| formula | symmetry | system | functional | ionization energy [eV] |
|---|---|---|---|---|
| As$_{2}$O$_{5}$ | Pmmn | (001) surface | ML-r2SCAN | 9.28 |
| SrCu(SeO3)2 | C2/c | (11-1) surface | ML-r2SCAN | 5.99 |